{"formula": "rhombohedral boron monoselenide", "sg": "R-3m", "xc": "ML-r2SCAN+rVV10", "energy separation to the next conduction band [eV]": 0.60}